Estimates from a network trained on simulations for known or invented materials

## Ga₆Si₆Ge₇ in P31m, No. 157, Ga interstitial
ML-r2SCAN with HSE06 band edges results
remark: further charges may be stable
(+/0) level relative to the valence band maximum: 0.88 eV

## Bi₂FeScO₆ in P2₁, No. 4
ML-r2SCAN results
bulk modulus K: 92 GPa